Learned estimates of DFT results for materials that may not exist

We ran ML-r2SCAN+rVV10 with HSE06 band edges on P6/mmm YCu5(0001) on R-3 Ba2BiSbO6(11-20) (remark: this method failed a lab check) and found that its n-type barrier height is 0.80 eV.